These calculated values have been blurred a little, so none is exact

approximate HSE06 predicts that N in place of one O atom paired with a H_i interstitial in alpha-Al2O3 [R-3c] has a binding energy (positive if they attract) (N_O(-1) + H_i(+1) → N_O–H_i(0)) of 2.38 eV.

approximate HSE06 gives Hf on Y's site next to Zr on Y's site in cubic Y2O3 [Ia-3] an association energy for Hf_Y(0) + Zr_Y(0) → Hf_Y–Zr_Y(0) of 0.27 eV.

approximate HSE06 predicts that Hf on Si's site next to Mg on Si's site in beta-Si3N4 [P63/m] (remark: the host may rearrange around Hf_Si–Mg_Si(+1)) has a ε(+1/0) above the valence band maximum of 0.2 eV.

approximate HSE06 gives the C_O-Ta_Hf complex in polar orthorhombic HfO2 (remark: C_O–Ta_Hf(+7) may not be converged; the host may rearrange around C_O(+6); C_O(+6) may not be converged) an energy gain upon C_O(+6) + Ta_Hf(+1) → C_O–Ta_Hf(+7) of -1.34 eV.

approximate HSE06 predicts that a complex of germanium in place of one silicon atom and a nitrogen interstitial in diamond cubic Si [Fd-3m] has a transition level above valence band (+1/0) of 0.57 eV.

approximate HSE06 gives a complex of a Ga atom occupying a Si site and Ge substituting for Si in alpha-quartz SiO2 a 0/-1 thermodynamic level (from VBM) of 1.13 eV.

approximate r2SCAN gives chlorine migration by the interstitial mechanism in Ge [Fd-3m] (diamond-cubic, charge +1) a kinetic barrier to long-range diffusion (in all three dimensions) of 1.88 eV.

approximate HSE06 predicts that interstitial La [+3] in AlAs (zinc-blende) (remark: In r2SCAN a form with the displaced host atom further from the guest, or the host further rearranged, lies up to 0.2 eV below the lowest compact form) has an activation energy for migration (in all three dimensions) of 0.04 eV.

approximate r2SCAN predicts that the interstitial Zn atom in the 0 charge state in Sc2O3 (bixbyite) has a hopping barrier for long-range diffusion (in all three dimensions) of 1.18 eV.

approximate HSE06 gives a nearest-neighbor pair of S in place of one P atom and an O_P substitution in zinc-blende GaP (remark: the host may rearrange around O_P–S_P(0)) a binding energy of the pair in charge state 0 of 0.95 eV.

approximate HSE06 gives the N_B-N_B pair in bulk hexagonal BN (remark: the host may rearrange around N_B–N_B(-1); the host may rearrange around N_B(-1)) an energy gain upon N_B(-1) + N_B(0) → N_B–N_B(-1) of 0.26 eV.

approximate HSE06 predicts that Ga on In's site next to a vacancy of O in bixbyite In2O3 [Ia-3] has a binding energy evaluated at the host's own trapped hole's level of 0.34 eV.

approximate r2SCAN predicts that diffusing He interstitials in the 0 charge state in InGaZnO4 [P2/m] (ordered crystalline) has an energy barrier for diffusion (excluding formation) (along [0 1 0]) of 1.36 eV.

approximate HSE06 predicts that B at a site normally held by Mg and F on the O sublattice on neighbouring sites in MgO [Fm-3m] (remark: B_Mg–F_O can rearrange into a lower defect) has a binding energy of the neutral pair of 2.15 eV.

approximate HSE06 gives C occupying one N site in the first coordination shell of a single Ga atom replacing Al in 2H-AlN a binding energy of the 0 complex of 0.65 eV.

approximate HSE06 predicts that the C-on-N substitution and Ca on the Ga sublattice on neighbouring sites in wurtzite GaN has a thermodynamic -1/-2 level above the valence band of 2.64 eV.

approximate HSE06 predicts that P on Si's site next to a vacancy of Si in ZrSiO4 [I41/amd] (remark: the host may rearrange around P_Si–v_Si(+3); P_Si–v_Si(+3) has rearranged away from the named sites; P_Si–v_Si can rearrange into a lower defect; a lower state of P_Si–v_Si(+3) may be missing; v_Si(0) can rearrange into a lower defect; the host may rearrange around v_Si(0); v_Si can rearrange into a lower defect) has a binding energy (positive if they attract) (P_Si(+1) + v_Si(0) + 2 h⁺ → P_Si–v_Si(+3)) of 1.92 eV.

approximate HSE06 predicts that a V_Ge vacancy paired with a H_i interstitial in SiGe, ordered as zinc blende (the real alloy is random) (remark: v_Ge–H_i(-1) can rearrange into a lower defect; v_Ge(0) can rearrange into a lower defect) has a binding energy (positive if they attract) (v_Ge(0) + H_i(-1) → v_Ge–H_i(-1)) of 2.22 eV.

approximate r2SCAN predicts that the +2 state of Sn_int in C (diamond-cubic) (remark: r2SCAN's barrier changed by -0.55 eV from the smaller supercell to the larger, so it may not be converged in the cell's size; In r2SCAN a form with the displaced host atom further from the guest, or the host further rearranged, lies up to 0.5 eV below the lowest compact form) has a hopping barrier for long-range diffusion (in all three dimensions) of 4.23 eV.

approximate HSE06 gives N at a site normally held by O next to Al at a site normally held by Ge in quartz-type GeO2 (remark: Al_Ge–N_O(+2) has rearranged away from the named sites; the host may rearrange around Al_Ge–N_O(+2)) a +2/+1 level, VBM-referenced of 1.27 eV.

approximate HSE06 predicts that C interstitial in charge state +4 in HfSiO4 (zircon-type) has a migration enthalpy (along [0 0 1]) of 2.16 eV.

approximate HSE06 gives interstitial P diffusion in La2O3 [P-3m1] (hexagonal, charge +5) (remark: The lowest form's or the saddle's largest moves, in the smaller cell and then in HSE06, add up to over 0.8 Å, so HSE06's value is less sure) a rate-limiting migration barrier (within the (0 0 1) plane) of 2.57 eV.

approximate HSE06 predicts that a nitrogen atom occupying a selenium site paired with a nitrogen atom occupying a selenium site in zinc-blende ZnSe [F-43m] has a stabilization energy of the pair in N_Se(-1) + N_Se(-1) → N_Se–N_Se(-2) of -0.93 eV.

approximate HSE06 predicts that Cl on C's site next to Si on C's site in 4H-SiC has a pair binding energy (Cl_C(+2) + Si_C(0) → Cl_C–Si_C(+2)) of -0.1 eV.

approximate HSE06 predicts that interstitially diffusing Sb carrying total charge +5 in Ga2O3 [C2/m] (β-phase) (remark: r2SCAN's barrier changed by +0.42 eV from the smaller supercell to the larger, so it may not be converged in the cell's size; In r2SCAN a form with the displaced host atom further from the guest, or the host further rearranged, lies up to 0.7 eV below the lowest compact form; The r2SCAN search in 90 sites also met a path whose top is at only about 1.3 eV) has an activation energy for migration (along [0 0 1]) of 2.07 eV.

approximate r2SCAN gives interstitial O atoms in CoSi2 (fluorite-type) a migration enthalpy (in all three dimensions) of 1.72 eV.

approximate HSE06 gives C on O's site next to La on Zr's site in monoclinic ZrO2 a pair binding energy (C_O(+1) + La_Zr(-1) → C_O–La_Zr(0)) of 0.75 eV.

approximate r2SCAN gives the Ge_Si–V_Si complex in NiSi (orthorhombic) a rate-limiting migration barrier (along [0 1 0]) of 1.02 eV.

approximate HSE06 predicts that the Cl_O substitutional defect paired with one H atom in an interstitial position at nearest-neighbour distance in cuprite Cu2O has an energy of the +1/0 transition below the conduction band bottom of 1.47 eV.

approximate HSE06 gives the V_Zn-V_Zn complex in wurtzite ZnO (remark: the host may rearrange around v_Zn–v_Zn(-1)) a pair binding energy at total charge -1 of 1.72 eV.

approximate HSE06 gives a complex of aluminum at a titanium site and magnesium substituting for titanium in antiferrodistortive SrTiO3 (remark: sensitive to the host's soft mode; the perfect host can distort, which the reference lacks; the host may rearrange around Al_Ti–Mg_Ti(0)) a position of the 0/-1 level above the VBM of 0.56 eV.